Machine-learning estimates, not calculations

formula  theory  remark  interfacial work of separation [J/m^2]
CoSi<sub>2</sub>(111) (Fm-3m) with an YAg(111) (Pm-3m) overlayer  ML-predicted r2SCAN+rVV10  -  2.8
Pt<sub>6</sub>Si<sub>5</sub>(001) (P2<sub>1</sub>/m) with an YbSi<sub>2</sub>(11-20) (P6/mmm) overlayer  ML-predicted r2SCAN+rVV10  -  2.4
PaOBr<sub>3</sub>(10-1) (C2/m) with a Ge(100) (Fd-3m) overlayer  ML-predicted r2SCAN+rVV10  -  0.3
P6/mmm AlB2(10-11) on C2/m As2Te3(100)  ML-predicted r2SCAN+rVV10  this method failed a lab check: work of separation  0.4
LaPt<sub>2</sub>(111) (Fd-3m) with a LaBi(100) (Fm-3m) overlayer  ML-predicted r2SCAN+rVV10  -  1.7
I-42d CuInSe2(110) on R-3m Bi2Se3(0001)  ML-predicted r2SCAN+rVV10  -  0.2
LaYO<sub>3</sub>(110) (Pnma) with a TlCl(110) (Pm-3m) overlayer  ML-predicted r2SCAN+rVV10  -  0.9
ZnV<sub>2</sub>O<sub>6</sub>(10-1) (C2/m) with a La<sub>2</sub>SiO<sub>5</sub>(010) (P2<sub>1</sub>/c) overlayer  ML-predicted r2SCAN+rVV10  -  0.9
MnIr(112) (P4/mmm) with a Co(0001) (P6<sub>3</sub>/mmc) overlayer  ML-predicted r2SCAN+rVV10  -  4.3
Im-3m K(100) on I4/mmm TiAl3(101)  ML-predicted r2SCAN+rVV10  -  1
La(001) on Zr-ended SrZrO3(010) (orthorhombic perovskite structure)  ML-predicted r2SCAN+rVV10  this method failed a lab check: a work of adhesion's change between two substrates  1.7
CeO<sub>2</sub>(110) (Fm-3m) with a LaRh(010) (Cmcm) overlayer  ML-predicted r2SCAN+rVV10  this method failed a lab check: work of separation  2